# ML estimates for possibly hypothetical materials

## amorphous Ca48Al36Nb16 oxide
ML-r²SCAN with HSE06's shift results
remark: a learned potential made the glass; this method failed a lab check
predicted E$_{Tauc}$: 4.91 eV

## Cu$_2$HgZrSe$_3$S [No. 8], V$_{Zr}$ center, at the defect's most favorable μ limit
ML-r²SCAN with HSE06 band edges results
remark: further charges may be stable
formation energy with the Fermi level at midgap: 2.07 eV

## palladium ditelluride contact to monolayer MoSSe (Se side down)
ML-r²SCAN+rVV10 results
unrelaxed work of adhesion: 0.30 J/m2

## platinum dialuminide/zinc oxide (0001) interface
ML-r²SCAN with HSE06 band edges results
remark: this method failed a lab check
n-type barrier height: -0.84 eV

## PuRhBa5 [P4/mmm]
ML-r²SCAN results
electron-phonon resistivity at 300 K: 102 μΩ-cm

## BaCu$_2$O$_2$ (barium copper oxide) [No. 141]
ML-G0W0 with spin-orbit coupling results
predicted bandgap: 2.54 eV

## 39.9Ta$_2$O$_5$–43.5HfO$_2$–5.1Nb$_2$O$_5$–11.6MgO glass (mol%)
ML-r²SCAN with HSE06's shift results
remark: a learned potential made the glass; this method failed a lab check
predicted E$_{Tauc}$: 4.64 eV

## Si$_{0.66}$Al$_{0.34}$O$_{1.012}$N$_{0.545}$ glass
an ML model of a learned potential results
mass density: 2.72 g cm⁻³

## Ga in Al at 700 K
ML-r²SCAN results
GB segregation free energy: -0.24 eV

## BaHf0.25Ti0.75O3/BiAlO3 on LaInO3(001)
an ML model of a dielectric-dependent hybrid with spin–orbit coupling results
remark: this method failed a lab check
valence band offset ΔE$_v$ (positive if lower in BiAlO$_3$): -0.49 eV

## CuSbTe [No. 12], (100) surface
ML-r²SCAN results
work function: 4.35 eV

## Co$_9$Sn$_4$Ge$_7$ (cobalt tin germanide) [No. 166], (01$\bar{1}$8) surface
ML-r²SCAN results
work function: 4.59 eV

## ScWCu$_2$ intermetallic [No. 225], (210) surface
ML-GGA-PBEsol results
work function: 3.82 eV

## La$_2$AlTe (lanthanum aluminum telluride) [No. 63], (010) surface
an ML model of the study of adsorption in HSE06+D4 (starting from r²SCAN's structures) results
ΔE$_{ads}$(OH) at the HSE06-D4 level: -1.43 eV

## interface of Pb$_{0.5}$Sr$_{0.5}$SnO$_3$ with Ba$_{0.5}$Sr$_{0.5}$Hf$_{0.75}$Ti$_{0.25}$O$_3$, pseudomorphic on SrSnO$_3$(001)
an ML model of a dielectric-dependent hybrid with spin–orbit coupling results
remark: this method failed a lab check
valence band offset ΔE$_v$ (positive if lower in Ba$_{0.5}$Sr$_{0.5}$Hf$_{0.75}$Ti$_{0.25}$O$_3$): 0.75 eV

## KLa2NbO6 [P21/c]
ML-r²SCAN results
G: 42.6 GPa

## AgMg$_7$Bi$_8$O$_{16}$ (silver magnesium bismuth oxide) [No. 2]
ML-r²SCAN results
bulk modulus K: 69 GPa

## KTl$_3$Ga$_4$Te$_8$ (potassium thallium gallium telluride) [No. 15]
ML-r²SCAN results
ε$_{elec}$ from r2SCAN: 9.3

## P2/c indium tantalate (010)/Im$\bar{3}$m cesium(110) interface
ML-r²SCAN+rVV10 results
remark: this method failed a lab check
work of separation W$_{sep}$: 0.95 J/m2

## interface of Ga$_{0.8125}$In$_{0.1875}$As with In$_{0.3125}$Ga$_{0.6875}$As$_{0.6875}$P$_{0.3125}$, pseudomorphic on GaAs(001)
ML-HSE06 with spin–orbit coupling results
remark: this method failed a lab check
conduction band offset ΔE$_c$ (positive if lower in In$_{0.1875}$Ga$_{0.8125}$As): 0.08 eV

## Nb$_3$Sr/a-ZrO$_2$ interface
ML-r²SCAN results
remark: a learned potential made the glass
unrelaxed W$_{sep}$: 2.75 J/m2

## NH$_4$BAsO$_4$F [No. 9]
ML-r²SCAN+rVV10 results
remark: without LO-TO splitting
maximum zone-center phonon frequency (no LO-TO splitting): 3476 cm^-1

## YNi$_6$P$_4$ (yttrium nickel phosphide) [No. 187]
ML-r²SCAN results
plasma frequency: 3.19 eV

## In$_7$GaP$_8$ (indium gallium phosphide) [No. 216], Sn$_{In}$ center, at the defect's most favorable μ limit
ML-r²SCAN+rVV10 with HSE06 band edges results
remark: further charges may be stable
formation energy with the Fermi level at midgap: -0.17 eV

## Pt3Sn on GaAs(001)
ML-r²SCAN results
interfacial energy γ: 0.29 J/m2

## FeCoNi$_{12}$ intermetallic [No. 38]
ML-r²SCAN results
electron-phonon resistivity at 300 K: 3.07 μΩ-cm

## Ir$_3$Zr/a-Al$_2$O$_3$ interface, with 4.5 interfacial O atoms per nm²
ML-r²SCAN results
remark: a learned potential made the glass
unrelaxed W$_{sep}$: 2.90 J/m2

## 46Al$_2$O$_3$–45Y$_2$O$_3$–9Ta$_2$O$_5$ glass (mol%)
ML-HSE results
remark: a learned potential made the glass
predicted gap with tail states: 5.19 eV

## fcc Ga, dilute-limit Ba incorporation
ML-r²SCAN results
solution energy relative to the elemental solute: 1.36 eV

## Td-MoTe$_2$ contact to monolayer indium monoselenide
ML-r²SCAN+rVV10 results
unrelaxed work of adhesion: 0.23 J/m2

## 43Ta$_2$O$_5$–43Nb$_2$O$_5$–14Sc$_2$O$_3$ glass (mol%)
ML-r²SCAN with HSE06's shift results
remark: a learned potential made the glass; this method failed a lab check
predicted E$_{Tauc}$: 4.37 eV

## CuZn(110)/titanium carbide (110)
ML-r²SCAN+rVV10 results
remark: this method failed a lab check
work of separation W$_{sep}$: 3.46 J/m2